Estimated by a model fitted to DFT

At the surrogate r2SCAN+rVV10 level, a MoP (0001)/SrSi6N8 (110) junction (remark: this method failed a lab check: work of separation) shows a work of separation W_sep of 3.86 J m⁻².
At the surrogate r2SCAN+rVV10 level, CuPd (110)/β-NaFeO2-type LiGaO2 (010) (remark: this method failed a lab check: a work of adhesion's change between two substrates) shows a work of separation W_sep of 1.44 J m⁻².